Surrogate-model predictions

NaTl-type LiGa(111) on an orthorhombic BaPd(111) substrate
functional: ML-predicted r2SCAN+rVV10
work of separation: 1.1 J/m²

Sc(0001) on Ta2O5(111) (B-type pentoxide structure)
functional: ML-predicted r2SCAN+rVV10
remark: this method failed a lab check: a work of adhesion's change between two substrates
work of separation: 2.6 J/m²

hexagonal YB₂(10-10) on a cubic CsCl(110) substrate
functional: ML-predicted r2SCAN+rVV10
remark: this method failed a lab check: work of separation
work of separation: 0.7 J/m²

hexagonal Pd₂Si(10-10) on a rhombohedral SrNiF₆(10-10) substrate
functional: ML-predicted r2SCAN+rVV10
remark: this method failed a lab check: work of separation
work of separation: 2.6 J/m²

hexagonal Zr₅Si₃(10-10) on a cubic Cu₃Au(100) substrate
functional: ML-predicted r2SCAN+rVV10
work of separation: 3.8 J/m²

fcc Th(111) on a tetragonal CdAs₂(100) substrate
functional: ML-predicted r2SCAN+rVV10
remark: this method failed a lab check: work of separation
work of separation: 1.9 J/m²

P63/mmc Ti2AlN(0001) on R-3m Bi4Te3(01-15)
functional: ML-predicted r2SCAN+rVV10
remark: this method failed a lab check: work of separation
work of separation: 2.7 J/m²

orthorhombic ZrPtGe(100) on a cubic PtAl(100) substrate
functional: ML-predicted r2SCAN+rVV10
work of separation: 3.5 J/m²

Pu2C3-type Y₂C₃(100) on a cubic YbHg(100) substrate
functional: ML-predicted r2SCAN+rVV10
work of separation: 2.2 J/m²

P42/mnm Ti2N(210) on Fm-3m ZrO2(111)
functional: ML-predicted r2SCAN+rVV10
remark: this method failed a lab check: work of separation
work of separation: 2.3 J/m²